ML-r2SCAN+rVV10 gives Pt3Sn(111) on HfN(001) (rock salt structure) (remark: this method failed a lab check) a work of separation of 3.5 J/m².

ML-r2SCAN+rVV10 predicts that the CuAu(101)/Li3PO4(110) (lithiophosphate type) interface (remark: this method failed a lab check) has a work of separation of 0.5 J/m².

ML-r2SCAN+rVV10 gives the Os(0001)/BaO(001) (rock salt type) interface (remark: this method failed a lab check) a work of separation of 1.0 J/m².

ML-r2SCAN+rVV10 gives the Ru(0001)/MoSi-terminated Mo3Si(001) (A15 type) interface (remark: this method failed a lab check) a work of separation of 4.7 J/m².

ML-r2SCAN+rVV10 gives the NiAl(110)/Ta2C(01−11) (anti-CdI2 type) interface (remark: this method failed a lab check) a work of separation of 3.3 J/m².

ML-r2SCAN+rVV10 gives the Ir(111)/YF3(111) (β-YF3 type) interface (remark: this method failed a lab check) a work of separation of 0.6 J/m².

ML-r2SCAN+rVV10 gives the Au(001)/NbSi2(0001) (C40 type) interface (remark: this method failed a lab check) a work of separation of 2.8 J/m².

ML-r2SCAN+rVV10 gives the Ir(001)/Ti-terminated Ti5Si3(0001) (Mn5Si3 type) interface (remark: this method failed a lab check) a work of separation of 5.5 J/m².

ML-r2SCAN+rVV10 predicts that the Pd(111)/MoSi-terminated Mo3Si(001) (A15 type) interface (remark: this method failed a lab check) has a work of separation of 4.4 J/m².

ML-r2SCAN+rVV10 predicts that Ni(001) on YSi(010) (CrB structure) (remark: this method failed a lab check) has a work of separation of 3.2 J/m².

ML-r2SCAN+rVV10 gives Ga(010) on B-ended MgB2(10−14) (aluminium diboride structure) (remark: this method failed a lab check) a work of separation of 1.8 J/m².

ML-r2SCAN+rVV10 predicts that CoAl(110) on Pd2Si(10−11) (Fe2P structure) (remark: this method failed a lab check) has a work of separation of 3.0 J/m².

ML-r2SCAN+rVV10 predicts that CuAu(101) on Hf-ended SrHfO3(101) (orthorhombic perovskite structure) (remark: this method failed a lab check) has a work of separation of 1.2 J/m².

ML-r2SCAN+rVV10 gives La(111) on TiO2-ended BaTiO3(001) (cubic perovskite structure) (remark: this method failed a lab check) a work of separation of 2.8 J/m².

ML-r2SCAN+rVV10 gives the Ag(001)/Nb2O5(100) (B-type pentoxide type) interface (remark: this method failed a lab check) a work of separation of 0.7 J/m².

ML-r2SCAN+rVV10 gives the Al(111)/Mo-terminated MoC(0001) (tungsten carbide type) interface (remark: this method failed a lab check) a work of separation of 3.9 J/m².

ML-r2SCAN+rVV10 gives the In(101)/Ca-terminated CaSnO3(010) (orthorhombic perovskite type) interface (remark: this method failed a lab check) a work of separation of 0.7 J/m².

ML-r2SCAN+rVV10 gives the Zn(0001)/Ta-terminated Ta2AlC(0001) (211 MAX type) interface (remark: this method failed a lab check) a work of separation of 3.5 J/m².

ML-r2SCAN+rVV10 gives the CuZn(110)/Al-terminated Ti2AlC(0001) (211 MAX type) interface (remark: this method failed a lab check) a work of separation of 2.7 J/m².

ML-r2SCAN+rVV10 predicts that the Hf(0001)/Pd-terminated PdCoO2(0001) (delafossite type) interface (remark: this method failed a lab check) has a work of separation of 6.2 J/m².

ML-r2SCAN+rVV10 predicts that Au(001) on ThO2(110) (fluorite structure) (remark: this method failed a lab check) has a work of separation of 0.9 J/m².

ML-r2SCAN+rVV10 gives the CoAl(110)/ZrN(110) (rock salt type) interface (remark: this method failed a lab check) a work of separation of 3.2 J/m².

ML-r2SCAN+rVV10 predicts that the Sr(001)/PbWO4(101) (scheelite type) interface (remark: this method failed a lab check) has a work of separation of 1.3 J/m².

ML-r2SCAN+rVV10 predicts that the Pt3Sn(111)/SnO2-terminated BaSnO3(001) (cubic perovskite type) interface (remark: this method failed a lab check) has a work of separation of 1.6 J/m².